Learned estimates of DFT results for possibly hypothetical materials

crystal, symmetry, case, theory, remark, result
GaZn2PN4, I-4, -, ML-r2SCAN meta-GGA, -, E_f -0.57 eV atom⁻¹
magnesium bismuth oxide (MgBi3O8), P-1, -, ML-r2SCAN+U and HSE06, -, static k value 19.0
AcTlGa2SiGeS9, P-1, at 300 K, ML-r2SCAN+rVV10, -, lattice thermal conductivity without isotope scattering 0.58 W/(m·K)
titanium monosilicide (001) on top of zinc germanium arsenide (110), -, -, ML-r2SCAN+rVV10 with HSE06 band edges, this method failed a lab check, electron Schottky barrier 0.56 eV
GaP3N6, P212121, carbon substituting for phosphorus, ML-r2SCAN with HSE06 band edges, further charges may be stable, transition level ε(0/1−) measured from the VBM 1.70 eV
yttrium gallium telluride (YGaTe2), R-3m, -, ML-r2SCAN+rVV10, without LO-TO splitting, highest optical phonon frequency at Γ 175 cm^-1
amorphous lanthanum niobate/gallium nitride interface, -, -, ML-r2SCAN with hybrid band edges, a learned potential made the glass; this method failed a lab check, conduction band offset (barrier for electrons) 1.39 eV
ZrRuPt2 intermetallic, Pnma, -, ML-r2SCAN meta-GGA, -, G 107 GPa